Surrogate-model predictions

crystal & symmetry & system & functional & remark & result \\
\hline
bixbyite In2O3 & - & Fe atom at an interstitial site next to a H atom at an interstitial site & estimated HSE06 & - & binding energy of the pair in charge state +4 -1 eV \\
cubic Y2O3 & Ia-3 & one La atom in place of a host Y atom adjacent to a vacancy left by a missing O atom & estimated HSE06 & shallow levels aren't counted & charge transition level (+2/+1) below the conduction band minimum 2.6 eV \\
bulk hexagonal BN & - & K_B-C_i pair & surrogate HSE06 & - & reaction energy gain for K_B(0) + C_i(+1) → K_B–C_i(+1) 3.49 eV \\
molybdenite (MoS2) & P63/mmc & Cl_S-Na_Mo pair & ML-predicted HSE06 & - & Fermi-level-dependent binding energy at the valence band's top 1.5 eV \\
monoclinic HfO2 & - & nearest-neighbour configuration of a single Co interstitial and an extra Mn atom between lattice sites & ML-HSE06 & - & complex binding energy, Co_i(+2) + Mn_i(+2) → Co_i–Mn_i(+4) -0.62 eV \\
rutile SnO2 & P42/mnm & nearest-neighbor pair of W substituting for Sn and Hf at a Sn site & ML-estimated HSE06 & shallow levels aren't counted & thermodynamic charge transition level (+2/+1) from the valence band 2.26 eV \\
diamond & - & Se on the C sublattice immediately neighbouring S occupying one C site & estimated HSE06 & shallow levels aren't counted & thermodynamic charge transition level (0/-1) from the valence band 4.47 eV \\
3C-SiC & - & nearest-neighbor pair of an extra, interstitial N atom and B in place of one Si atom & estimated HSE06 & shallow levels aren't counted & 0/-1 level below the conduction band minimum 0.17 eV \\
HfZrO4 & Pc & 1NN complex of one Ge atom in place of a host Zr atom with substitutional Ta on the Hf site, an ordered alloy & ML-predicted HSE06 & - & binding energy, neutral complex from neutral partners 0.49 eV \\
wurtzite AlN & - & complex of substitutional S on the N site and Ga at a site normally held by N at nearest-neighbour separation & ML-predicted HSE06 & shallow levels aren't counted & thermodynamic charge transition level (+5/+4) from the valence band 0.37 eV \\
theta-Al2O3 & - & Ca on Al's site next to Sn on Al's site & surrogate HSE06 & - & charge-conserving binding energy for Ca_Al(-1) + Sn_Al(-1) → Ca_Al–Sn_Al(-2) -0.22 eV \\
monoclinic ZrO2 & - & S substituting for O and an extra Fe atom between lattice sites on neighbouring sites & estimated HSE06 & shallow levels aren't counted & location of ε(+8/+7) above the valence band edge 0.44 eV \\